Machine-learning estimates, not calculations

{"formula": "monoclinic HfO2", "case": "copper substituting for hafnium beside aluminum substituting for hafnium", "xc": "ML-HSE06", "binding energy of the -4 complex [eV]": -0.08}
{"formula": "hexagonal La2O3", "case": "Ba substituting for La next to a Li interstitial", "xc": "ML-HSE06", "binding energy associated with Ba_La(0) + Li_i(+1) → Ba_La–Li_i(+1) [eV]": 0.19}
{"formula": "bixbyite Y2O3", "case": "nearest-neighbor pair of an oxygen vacancy and a tungsten atom occupying an yttrium site", "xc": "estimated HSE06", "binding energy, neutral complex from neutral partners [eV]": 0.93}
{"formula": "β-Ga2O3", "case": "Zn at a Ga site paired with a N_i interstitial", "xc": "ML-HSE06", "complex binding energy, Zn_Ga(-1) + N_i(+2) → Zn_Ga–N_i(+1) [eV]": 1.27}